# Machine-learning estimates for materials that may not exist

Bi2 Cd1 Co2 Cs2 (Pnnm) / ML-r2SCAN+rVV10 / hole density-of-states effective mass: 2.92 m_e
C28H24CoN6S8 (P-1) / ML-r2SCAN+rVV10 shifted to the HSE06 gap / 589 nm refractive index: 2.06
I1 Na3 O1 (Pm-3m) / ML-r2SCAN+SOC / energy separation of the spin-split valence bands: 0.00 meV
Ca1 F1 Mn1 P1 (Cmcm) / ML-DFT-r2SCAN / Debye temperature from the first moment of the phonon density of states: 422 K
CaAlReB2 (I-4m2) / ML-DFT-r2SCAN / reflectance at 450 nm: 38.2 %
Ba2 Cs9 Cu3 Hg1 S9(11-20) slab (R3c), from the bulk band edges / ML-r2SCAN+rVV10 / conduction band minimum below the vacuum level: 1.01 eV
Ca2BiTcO6 (P-1) / ML-r2SCAN+U / K/G: 2.31
Mo1 O6 W2 (C2/m) / ML-r2SCAN+rVV10 / modulus of the electron spin polarization P(EF): 3.0 %
Ni6 Pd1 Pt5 (Immm) / ML-DFT-r2SCAN / visible light transmission (VLT) through a 10 nm film: 18.8 %
La1 Mn1 O5 Sr2 (Pc) / ML-r2SCAN+U / energy distance to the next-lowest conduction band with the same spin orientation: 0.03 eV
Ag2SO4(011)/Si(100) interface, coincidence cell 3 / ML-r2SCAN+rVV10 with HSE06 band edges / conduction band lineup (Ag2SO4 measured from Si): 0.02 eV
Ca3NbTe2PO6 (P-1) / ML-r2SCAN+rVV10 / vibrational free energy F_vib at T = 200 K: 45.2 meV/atom